Calculated results with some random noise added

approximate HSE run on diamond (C), O-Sn pair (O_C–Sn_C) finished: (0/-) CTL above the VBM = 3.35 eV
approximate HSE run on A-La₂O₃, La vacancy (V_La) (remark: the host may rearrange around v_La(0); the host may rearrange around v_La(-1)) finished: (0/-) CTL above the VBM = 1.38 eV